Surrogate-model predictions

estimated r2SCAN+rVV10 predicts that Co(0001) [P63/mmc] on a Hf3Al3C5(0001) [P63/mmc] substrate has a work of separation W_sep of 3.5 J/m^2.